Machine-learning estimates, not calculations

Within ML-r²SCAN+rVV10, TlSbTe2(10-14) (R-3m) on top of AlTaO4(010) (Pbcn) is found to have an ideal work of separation (W_sep) of 0.6 J m-2.
Pnma SrCaGe(001) on Fm-3m CaSe(100) was studied in ML-r²SCAN+rVV10, where its ideal work of separation (W_sep) equals 0.6 J m-2.